{"compound": "CaDy2Rh4P3", "space_group": "P31m, No. 157", "method": "ML-DFT (r2SCAN)", "elastic constant C12 [GPa]": 116}
{"compound": "Ca2Au3GaZn4", "space_group": "P-4m2, No. 115", "method": "ML-DFT (r2SCAN)", "elastic constant C12 [GPa]": 62}
{"compound": "Sm2VC2", "space_group": "Pnma, No. 62", "method": "ML-DFT (r2SCAN)", "elastic constant C12 [GPa]": 61}
{"compound": "Ga8CO4N3", "space_group": "R-3m", "method": "ML-DFT (r2SCAN)", "elastic constant C12 [GPa]": 132}
{"compound": "TaPdW6", "space_group": "Cmmm, No. 65", "method": "ML-DFT (r2SCAN)", "elastic constant C12 [GPa]": 206}
{"compound": "Y2Au3Ge4V", "space_group": "P-4m2, No. 115", "method": "ML-DFT (r2SCAN)", "elastic constant C12 [GPa]": 85}
{"compound": "LaMnRuGe2", "space_group": "Pnma", "method": "ML-DFT (r2SCAN)", "elastic constant C12 [GPa]": 69}
{"compound": "Ti3Au4Ag4", "space_group": "Pca21, No. 29", "method": "ML-DFT (r2SCAN)", "elastic constant C12 [GPa]": 101}
{"compound": "BaCoPbO6", "space_group": "P312, No. 149", "method": "ML-r2SCAN+U", "elastic constant C12 [GPa]": 92}
{"compound": "Al2Cr3O12", "space_group": "Pbcn, No. 60", "method": "ML-DFT (r2SCAN)", "elastic constant C12 [GPa]": 24}
{"compound": "BaSrTe2", "space_group": "R-3m, No. 166", "method": "ML-DFT (r2SCAN)", "elastic constant C12 [GPa]": 16}
{"compound": "La2Cr3IrSi4", "space_group": "Pmn21, No. 31", "method": "ML-DFT (r2SCAN)", "elastic constant C12 [GPa]": 57}
{"compound": "CaZn3SiN4", "space_group": "I41/a, No. 88", "method": "ML-DFT (r2SCAN)", "elastic constant C12 [GPa]": 101}
{"compound": "Ca2YMgSe4", "space_group": "P2/m, No. 10", "method": "ML-DFT (r2SCAN)", "elastic constant C12 [GPa]": 34}
{"compound": "La3Al2N5", "space_group": "P21/c, No. 14", "method": "ML-DFT (r2SCAN)", "elastic constant C12 [GPa]": 87}
{"compound": "RuRh2Ga3", "space_group": "P4/mmm, No. 123", "method": "ML-DFT (r2SCAN)", "elastic constant C12 [GPa]": 154}
{"compound": "V3LaO9", "space_group": "Cc", "method": "ML-DFT (r2SCAN)", "elastic constant C12 [GPa]": 20}
{"compound": "Ba6Ca3Sc9H2Pb4", "space_group": "Cmcm, No. 63", "method": "ML-DFT (r2SCAN)", "elastic constant C12 [GPa]": 16}
{"compound": "La2AgIn7", "space_group": "P4mm, No. 99", "method": "ML-DFT (r2SCAN)", "elastic constant C12 [GPa]": 47}
{"compound": "Zn8Cu4AgPtAu2", "space_group": "R-3m, No. 166", "method": "ML-DFT (r2SCAN)", "elastic constant C12 [GPa]": 115}
{"compound": "Ba5Y4Al", "space_group": "P2/c, No. 13", "method": "ML-DFT (r2SCAN)", "elastic constant C12 [GPa]": 9}
{"compound": "Sc3HfFe8", "space_group": "R3m, No. 160", "method": "ML-DFT (r2SCAN)", "elastic constant C12 [GPa]": 77}
{"compound": "Zr4Ru5Ca", "space_group": "P4/mmm, No. 123", "method": "ML-DFT (r2SCAN)", "elastic constant C12 [GPa]": 85}
{"compound": "Pb8H10K4O13", "space_group": "C2, No. 5", "method": "ML-r2SCAN+rVV10", "elastic constant C12 [GPa]": 20}